Surrogate-model predictions

According to ML-predicted HSE06, Nb on Hf's site next to interstitial Cu in monoclinic HfO2 [P21/c] (remark: shallow levels aren't counted) has a ε(+3/+2) referenced to the valence band edge of 2.08 eV.

According to estimated HSE06, interstitial Be immediately neighbouring the La-on-Ga substitution in wurtzite GaN (remark: shallow levels aren't counted) has a +2/+1 level, VBM-referenced of 3.18 eV.

At the ML-HSE06 level, a complex of zinc on the silicon site and an extra, interstitial fluorine atom in α-quartz SiO2 (remark: shallow levels aren't counted) shows an energy of the -1/-2 transition above the valence band top of 3.67 eV.

At the ML-predicted HSE06 level, a nearest-neighbor pair of a Sn_C substitution and Mg substituting for C in 4H-SiC (remark: shallow levels aren't counted) shows a transition level above valence band (+2/+1) of 0.76 eV.

According to ML-HSE06, one C atom in place of a host Al atom with a single Sc atom replacing Al as its nearest neighbour in α-Al2O3 (remark: shallow levels aren't counted) has a transition level above valence band (+2/+1) of 0.69 eV.